Surrogate-model predictions for materials that may not exist

ML-r2SCAN + SOC gives Cs2NiP2 [Cmcm] a conduction-electron spin splitting of 0.0 meV.

ML-r2SCAN+rVV10 predicts that Rb2MnVS4 [Fddd] has a hole DOS effective mass of 5.8 m₀.

ML-DFT (r2SCAN) predicts that Si3Sn4BiPt24 [I4mm] has an interband part of Im ε(ω) at a photon energy of 1.25 eV of 37.0.

ML-hybrid DFT (HSE06) gives Rb2GeO3 [Cmcm] a mass density of 4.28 g/cc.